These calculated values have been blurred a little, so none is exact.

Evaluating the interface segregation energy with respect to a bulk-like site in In0.5Al0.5As for Ge in place of Al or In at the interface of In0.5Al0.5As on InP(001) (0.72×10¹⁴ per cm²) with approximate DFT-r2SCAN gives 0.0 eV.
Modelling Cmcm Hf3AlN (001) on R-3m CuAlO2 (11-20) (remark: this method failed a lab check: work of separation) with approximate r2SCAN+rVV10, one finds that the ideal work of separation is about 1.70 J/m^2.
This section concerns the Cl_O-F_O associate in monoclinic gallia, whose energy of the lowest-lying structure found with net charge +2 and pair distance 3.92 Å, referenced to the closest pair in approximate DFT-r2SCAN is -0.19 eV.
Using approximate DFT-HSE06, we find that the donor ionization energy (+/0) for the Mg_Sc-Mg_Sc associate in cubic scandium(III) oxide (Ia-3, cubic) (remark: the host may rearrange around Mg_Sc–Mg_Sc(+1)) is 5.3 eV.
Based on approximate DFT-r2SCAN, the E_bind (Ag_Zn[+] + Na_Zn[-] -> (Ag_Zn–Na_Zn)[0], positive means attraction) for the Ag_Zn-Na_Zn associate in zinc-blende ZnS is estimated at about 0.22 eV.
The approximate DFT-HSE06 E_bind (neutral pair from neutral constituents, positive means attraction) for the Mg_Hf-Ti_Hf associate in hafnium zirconate (Pc, monoclinic, long-range-ordered alloy) (remark: the host may rearrange around Mg_Hf(0)) is about 0.24 eV.
Question: For the Y_Al-V_Al associate in alpha-aluminium oxide (R-3c, rhombohedral) (remark: Y_Al–v_Al can rearrange into a lower defect; v_Al can rearrange into a lower defect), what is the E_bind (neutral pair from neutral constituents, positive means attraction) in approximate DFT-HSE06? Answer: 0.76 eV.
According to approximate DFT-r2SCAN, the 3D migration energy Em (upper bound) for diffusion of interstitial Ga in ordered ferroelectric hafnium zirconate (triply positive) equals 3.6 eV.
Estimated metastable (-/2-) defect level above the top of the valence band for the Ga_Zr-Ta_Zr associate in monoclinic zirconium oxide (P2_1/c, monoclinic) (approximate PBE0): 5.4 eV.
For the C_As-V_Al associate in aluminium arsenide (remark: C_As–v_Al(0) can rearrange into a lower defect; C_As–v_Al can rearrange into a lower defect; v_Al can rearrange into a lower defect), we find the approximate DFT-HSE06 E_bind (neutral pair from neutral constituents, positive means attraction) to be -0.3 eV.
